Within ML-r2SCAN and HSE06, Eu7Br2F12 (P-6) is found to have a birefringence of 0.005.
Cd$_{6}$V$_{10}$Mn$_{4}$O$_{35}$ (P2$_{1}$/c, no. 14) was studied in ML-DFT-HSE06, where its birefringence equals 0.078.
Ra2SmSbO6 (Fm-3m) was studied in ML-DFT-HSE06, where its birefringence equals 0.001.
Within ML-r2SCAN+rVV10 and PBEsol, CuGd$_{2}$RbS$_{4}$ (Cmcm, no. 63) is found to have a birefringence of 0.261.
Within ML-DFT-HSE06, YMn7Si8 (P213) is found to have a birefringence of 0.048.
Sb3MnO7 (Pm) was studied in ML-r2SCAN+U and HSE06, where its birefringence equals 0.179.
SnHf$_{2}$O$_{6}$ (Pbcn, no. 60) was studied in ML-DFT-HSE06, where its birefringence equals 0.050.
CaAs$_{2}$O$_{6}$ (P$\bar{3}$1m, no. 162) was studied in ML-DFT-r2SCAN, where its birefringence equals 0.164.
RhTbSr$_{3}$O$_{6}$ (R$\bar{3}$c, no. 167) was studied in ML-HSE06, on the structure from r2SCAN+U, of the electrons alone, at long wavelengths, where its birefringence equals 0.176.
Na2PtC2 (P-3m1) was studied in ML-DFT-r2SCAN, where its birefringence equals 1.374.
Within ML-DFT-r2SCAN, HoNaO$_{2}$ (R$\bar{3}$m, no. 166) is found to have a birefringence of 0.184.
Gd$_{2}$MgO$_{4}$ (Pnma, no. 62) was studied in ML-DFT-HSE06, where its birefringence equals 0.044.
Within ML-DFT-r2SCAN, TiHf$_{2}$Pb$_{3}$O$_{9}$ (P3m1, no. 156) is found to have a birefringence of 0.059.
Within ML-r2SCAN and r2SCAN+rVV10, Cs3CaCl5 (I4/mcm) is found to have a birefringence of 0.002.
Within ML-r2SCAN, of the electrons alone, at long wavelengths, PbNa$_{2}$GeBr$_{6}$ (R3, no. 146) is found to have a birefringence of 0.009.
Ta$_{16}$ZnBa$_{7}$O$_{48}$ (Cm, no. 8) was studied in ML-B3LYP, of the electrons alone, at long wavelengths, where its birefringence equals 0.088.
ErPS$_{4}$ (P$\bar{1}$, no. 2) was studied in ML-r2SCAN and r2SCAN+rVV10, where its birefringence equals 0.313.
Sn$_{2}$MgBa$_{3}$ (Ibam, no. 72) was studied in ML-DFT-r2SCAN, where its birefringence equals 0.444.
Within ML-r2SCAN and r2SCAN+rVV10, In$_{3}$AsSe$_{4}$ (C2/m, no. 12) is found to have a birefringence of 0.435.
Within ML-DFT-HSE06, Ni$_{3}$Cd$_{2}$Rb$_{15}$Br$_{25}$ (Fdd2, no. 43) is found to have a birefringence of 0.013.
LaLi$_{3}$S$_{3}$ (R$\bar{3}$, no. 148) was studied in ML-r2SCAN, of the electrons alone, at long wavelengths, where its birefringence equals 0.056.
Within ML-r2SCAN and r2SCAN+rVV10, Ti2SiTe2WSe6 (P21) is found to have a birefringence of 1.122.
Sr$_{2}$LiSiO$_{6}$ (P2$_{1}$/c, no. 14) was studied in ML-r2SCAN and HSE06, where its birefringence equals 0.083.
Within ML-r2SCAN, of the electrons alone, at long wavelengths, Sr3Y2SeO9 (P-3m1) is found to have a birefringence of 0.008.
NbNi$_{3}$O$_{8}$ (C2/m, no. 12) was studied in ML-DFT-HSE06, where its birefringence equals 0.634.
Within ML-DFT-HSE06, RhLaTeO$_{6}$ (P$\bar{3}$1c, no. 163) is found to have a birefringence of 0.220.
HgCoP4O12 (C2/c) was studied in ML-r2SCAN+U and HSE06, where its birefringence equals 0.051.
Within ML-r2SCAN and r2SCAN+rVV10, Cu$_{4}$TiGe$_{3}$Se$_{7}$O$_{3}$ (P2$_{1}$, no. 4) is found to have a birefringence of 0.230.
Within ML-DFT-r2SCAN, NaFrH$_{2}$ (P4/nmm, no. 129) is found to have a birefringence of 0.020.
Within ML-r2SCAN+U, of the electrons alone, at long wavelengths, hafnium pyrovanadate (Cmmm, no. 65) is found to have a birefringence of 0.099.
In$_{2}$TeS$_{2}$ (I4$_{1}$md, no. 109) was studied in ML-DFT-HSE06, where its birefringence equals 0.048.
Within ML-DFT-HSE06, GaMg$_{3}$N$_{3}$ (P4/mmm, no. 123) is found to have a birefringence of 0.162.